Machine-learning estimates (not first-principles results):

With ML-r2SCAN+rVV10 shifted to the HSE06 gap, we obtain for Cd2TeI2 (space group R-3m) a n∞ of 2.6.
Calculations on Y2SbO5 (space group C2) with ML-r2SCAN+rVV10 shifted to the HSE06 gap yield a n∞ of 2.1.
Calculations on KNaCeBr6 (space group P-31c) with ML-r2SCAN+rVV10 shifted to the HSE06 gap yield a n∞ of 1.8.
With ML-r2SCAN shifted to the HSE06 gap, we obtain for CsLa4AgO8 (space group Cmmm) a n∞ of 2.1.